{"formula": "CaZr0.75Ti0.25O3/KTaO3 on KTaO3(001)", "xc": "an ML model of a dielectric-dependent hybrid + SOC", "remark": "this method failed a lab check", "conduction-band offset (KTaO3 minus CaZr0.75Ti0.25O3) [eV]": -1.07}
{"formula": "Sr0.5Pb0.5SnO3/NaSbO3 on KTaO3(001)", "xc": "an ML model of a dielectric-dependent hybrid + SOC", "remark": "this method failed a lab check", "conduction-band offset (NaSbO3 minus Sr0.5Pb0.5SnO3) [eV]": -1.77}